Estimated by a model fitted to DFT

Fm-3m HfN(100) on P4/mmm FePd(101) by ML-estimated r2SCAN+rVV10 → work of separation W_sep 2.6 J m-2
NaCl-type potassium iodide (100) with a t-HfO2(001) overlayer by ML-estimated r2SCAN+rVV10 → work of separation W_sep 0.4 J m-2
rhombohedral thorium(IV) nitride (0001) with an orthorhombic Nb5B6(010) overlayer by ML-estimated r2SCAN+rVV10 (remark: this method failed a lab check: work of separation) → work of separation W_sep 3.2 J m-2
tetragonal barium triselenide (100) with a tetragonal NbPd3(101) overlayer by ML-estimated r2SCAN+rVV10 (remark: this method failed a lab check: work of separation) → work of separation W_sep 3.4 J m-2
cubic scandium trialuminide (111) with an orthorhombic BaAg2(011) overlayer by ML-estimated r2SCAN+rVV10 → work of separation W_sep 1.5 J m-2
tetragonal ditungsten boride (101) with a MgCu2-type HfMo2(110) overlayer by ML-estimated r2SCAN+rVV10 → work of separation W_sep 6.4 J m-2
rutile-type ruthenium dioxide (110) with a cubic Pd13Te3(100) overlayer by ML-estimated r2SCAN+rVV10 → work of separation W_sep 2.1 J m-2
cubic thorium mononitride (100) with a tetragonal tantalum phosphide (001) overlayer by ML-estimated r2SCAN+rVV10 → work of separation W_sep 2.8 J m-2
cubic LaZn(100) with a tetragonal zirconium silicon sulfide (001) overlayer by ML-estimated r2SCAN+rVV10 → work of separation W_sep 1.7 J m-2
iridium(111) coating on tantalum pentoxide (100) by ML-estimated r2SCAN+rVV10 (remark: this method failed a lab check: a work of adhesion's change between two substrates) → work of separation W_sep 1.1 J m-2
cubic Cu3VS4(100) with a B1 holmium monosulfide (100) overlayer by ML-estimated r2SCAN+rVV10 (remark: this method failed a lab check: work of separation) → work of separation W_sep 1.2 J m-2
orthorhombic barium chloride (001) with a cubic calcium sulfide (100) overlayer by ML-estimated r2SCAN+rVV10 → work of separation W_sep 0.5 J m-2
Fm-3m Pd(111) on Fm-3m Pt(100) by ML-estimated r2SCAN+rVV10 → work of separation W_sep 3.8 J m-2
cubic SnF3(100) with a cubic xenon(100) overlayer by ML-estimated r2SCAN+rVV10 → work of separation W_sep 0.3 J m-2
cubic magnesium germanide (110) with a monoclinic Ta6S(001) overlayer by ML-estimated r2SCAN+rVV10 (remark: this method failed a lab check: work of separation) → work of separation W_sep 2.9 J m-2
monoclinic bismuth vanadate (11-1) with a D0a Cu3Al(001) overlayer by ML-estimated r2SCAN+rVV10 (remark: this method failed a lab check: work of separation) → work of separation W_sep 1.1 J m-2